Estimates, from a fitted model

For each compound: ML-estimated elastic constant C12 [gigapascals]; ML-estimated average atomic volume [Å³]; ML-estimated Debye temperature [kelvin]; ML-estimated total thermal conductivity [W/(m K)]
Nb0.53Sc0.47, 77 21 282 24.3
Tb0.05La0.95, 20.2 37 145 9.2
H2Se2Sr, 16.3 22 180 2.80
PAuO4, 23.7 14.1 233 7.2
B4Sc5, 58 14.8 570 18.0
PbS3Te, 17.5 26 179 0.73
Zr0.97V0.03C0.94, 101 13.2 693 28.7
Al0.32Sn0.48Co6.32W0.88, 163 11.9 398 11.4
ZrC0.8836N0.0564, 103 13.2 691 27.9
AlMg, 35.9 19.6 407 124
Al0.736As0.064Co6.32W0.88, 168 11.6 451 18.2
Ti0.28V0.72, 112 14.9 335 14.8
Co10Ga17, 82 13.7 407 15.2
GaCO3, 104 9.7 559 5.4
Cr3Fe, 99 11.9 557 9.2
CMo (P-6m2), 228 10.2 784 143
IMoV, 51 21 215 5.5
ScCsO2, 51 18.7 308 2.36
KBr0.6Cl0.4, 7.0 34 190 3.02
Pt0.2Zr0.8, 95 21 238 4.70
Mg0.99Mn0.01O2H2 (P-3m1), 42.2 8.2 574 15.7
Ca0.99Fe0.01O, 58 13.8 647 17.7
DyGaV, 69 19.8 313 4.76
Fe0.1Cd0.9, 48.5 20 178 23.3